{"formula": "Ta7Al3CrSiC", "sg": "R-3m", "xc": "ML-r2SCAN", "estimated band gap [eV]": 0.00}
{"formula": "CoRuAs6", "sg": "C2/m", "xc": "ML-r2SCAN", "estimated band gap [eV]": 0.00}
{"formula": "Fe2MnO5(OH)", "sg": "P1", "xc": "ML-r2SCAN", "formation energy [eV/atom]": -1.60}
{"formula": "ordered Mg0.75Zn0.25O", "sg": "P4/mmm", "case": "Al atom occupying a Mg lattice site", "xc": "ML-HSE06", "remark": "further charges may be stable", "transition level above valence band (+1/0) [eV]": 4.57}